Predictions of a model fitted to DFT for known or invented materials.

formula; symmetry; method; average electron effective mass [m₀]
C22H20Ag2F6Br4O6Se2; No. 2; ML-r2SCAN+rVV10; 5
Mg4PoSe3; No. 12; ML-r2SCAN; 0.24
Rb2NaHoF6; No. 152; ML-r2SCAN; 0.5
Ba3In2N4; No. 107; ML-r2SCAN; 0.4
C15H17Cl2NO; No. 9; ML-HSE06 with spin-orbit coupling where it matters, over all directions; 6
V2O3F; Cmcm; ML-r2SCAN; 3
La6OsRhSeI10F; No. 2; ML-r2SCAN+rVV10; 6
Sr3Ga2HfO8; No. 164; ML-r2SCAN; 0.4
Na4Zn3Sn2PtS10; No. 137; ML-r2SCAN+rVV10; 1.1
Ag6TaNbS8; P-4m2; ML-r2SCAN+rVV10; 1.5
C4H4CdN4O6; No. 14; ML-r2SCAN+rVV10; 11
CaNpF6; No. 225; ML-r2SCAN; 18